## LaYMgGa$_{9}$ (space group #123), neutral vacancy on the gallium sublattice, μ_Ga at the Ga-rich limit
ML-r²SCAN results
formation energy E$_{f}$: 0.28 eV

## ZnAu (space group #221), neutral vacancy on the zinc sublattice, μ_Zn at the Zn-rich limit
ML-r²SCAN results
formation energy E$_{f}$: 0.25 eV

## CuInTi$_{4}$Se$_{8}$ (space group #216), neutral vacancy on the selenium sublattice, μ_Se at the Se-rich limit
ML-r²SCAN results
formation energy E$_{f}$: 2.78 eV

## ThAgGa (space group #194), neutral vacancy on the gallium sublattice, μ_Ga at the Ga-rich limit
ML-r²SCAN results
formation energy E$_{f}$: 2.02 eV